{"compound": "Nb4CP2", "space_group": "P-62m", "method": "ML-r2SCAN", "minimum unscreened plasma frequency [eV]": 2.9}